Machine-learning estimates for real and hypothetical materials.

ML-r2SCAN run on Ga-Pt-Bi compound GaPt10Bi (No. 47) finished: interband imaginary permittivity ε″ at 0.5 eV = 99
ML-r2SCAN run on LaNi7Sb2P2 (I4/mmm) finished: interband imaginary permittivity ε″ at 1.25 eV = 32.3